formula  space group  case  method  remark  result
ScN  Fm-3m  C on N's site, in the growth that favours it most  ML-r2SCAN with HSE06 band edges  further charges may be stable  defect formation energy E^f for a mid-gap Fermi level 1.0 eV
Au₃In–CdSe(000-1) interface  -  -  ML-DFT (r2SCAN)  -  interfacial energy γ 0.3 J m⁻²
MgBe₇Te₈  #5  -  ML-hybrid DFT (HSE06)  -  estimated band-gap energy 2.8 eV
Sr3GeO5  I4/mcm  (112) surface, from the bulk band edges  ML-hybrid DFT (HSE06)  -  E_vac − E_VBM 3.3 eV
SnMo2O8  P2/c  -  ML-DFT (r2SCAN)  -  direction-averaged phonon thermal conductivity of the isotopically pure crystal at 300 K from the Boltzmann transport equation with r2SCAN 7 W m⁻¹ K⁻¹
Li₂CuPS₄  #82  Vac_S× center, S-rich conditions  ML-DFT (r2SCAN)  -  energy of formation 2.0 eV
strontium thioindate  #66  -  ML-r2SCAN+rVV10  -  estimated band-gap energy 2.7 eV
Al5As3S3  Pmm2  As on Al's site  ML-r2SCAN with HSE06 band edges  further charges may be stable  (0/+) CTL above the VBM 1.1 eV
BeP2  Pna21  -  ML-HSE06+D3  -  estimated band-gap energy 1.9 eV
amorphous Si55Al32Nd13 oxynitride with 7% N  -  -  an ML model of a learned potential  -  dens. 3.1 g/cc
a-Si₀.₆₅Ge₀.₁₆Sb₀.₁₃Te₀.₀₆  -  -  ML-hybrid DFT (HSE06)  a learned potential made the glass  estimated electronic band gap ignoring tail states 1.7 eV
strontium pyrosulfate  #2  -  ML-DFT (r2SCAN)  -  elastic shear modulus 9 GPa